{"formula": "La3Pd3Zn8", "sg": "Immm", "xc": "ML-r2SCAN", "reflectance at 650 nm [%]": 63.3}
{"formula": "SrHfZrIr₂", "sg": "I-4m2, No. 119", "xc": "ML-r2SCAN", "reflectance at 650 nm [%]": 43.7}
{"formula": "HfMgZr₃Mn₄Zn₄Ir₃", "sg": "C2, No. 5", "xc": "ML-r2SCAN", "reflectance at 650 nm [%]": 55.8}
{"formula": "Sr₃CeInNiAu₅", "sg": "P-4m2, No. 115", "xc": "ML-r2SCAN", "reflectance at 650 nm [%]": 60.1}